Output of a DFT surrogate for possibly hypothetical materials (not first-principles results):

[ML-r2SCAN+rVV10 with HSE06 band edges] rhombohedral CuAlO2(01-12)/cubic ScF3(110) heterojunction: valence offset (film less substrate) = 5.21 eV
[ML-r2SCAN+rVV10 with HSE06 band edges] P-3m1 BaMg2As2(0001) on Fm-3m PdS(111): valence offset (film less substrate) = 0.27 eV
[ML-r2SCAN+rVV10 with HSE06 band edges] rhombohedral SrNiF6(10-10)/rhombohedral GaBO3(10-11) heterojunction, coincidence cell 2: valence offset (film less substrate) = -2.07 eV
[ML-r2SCAN+rVV10 with HSE06 band edges] cubic LiZnP(110)/orthorhombic NdBO3(011) heterojunction (remark: 4f levels left out): valence offset (film less substrate) = 3.47 eV
[ML-r2SCAN+rVV10 with HSE06 band edges] C2/m As2Te3(100) on Fd-3m Ge(100), fit 2: valence offset (film less substrate) = -0.46 eV
[ML-r2SCAN+rVV10 with HSE06 band edges] monoclinic MgMoO4(110)/cubic RbAu(110) heterojunction: valence offset (film less substrate) = -4.21 eV
[ML-r2SCAN+rVV10 with HSE06 band edges] R-3c GaF3(01-12) on I-42d CdSnP2(100): valence offset (film less substrate) = -5.61 eV
[ML-r2SCAN+rVV10 with HSE06 band edges] R-3c NdAlO3(10-14) on Pnma SrIn2O4(100) (remark: 4f levels left out): valence offset (film less substrate) = 0.19 eV
[ML-r2SCAN+rVV10 with HSE06 band edges] cubic BaS(100)/hexagonal GaN(10-10) heterojunction: valence offset (film less substrate) = -0.06 eV
[ML-r2SCAN+rVV10 with HSE06 band edges] trigonal BeF2(10-10)/Ba3ZnTa2O9(0001) [P-3m1] heterojunction: valence offset (film less substrate) = -4.19 eV
[ML-r2SCAN+rVV10 with HSE06 band edges] P42/mnm MnO2(110) on R3m InSe(0001), fit 2: valence offset (film less substrate) = -1.47 eV
[ML-r2SCAN+rVV10 with HSE06 band edges] rhombohedral BiFeO3(11-20)/orthorhombic GeAsSe(001) heterojunction: valence offset (film less substrate) = -0.67 eV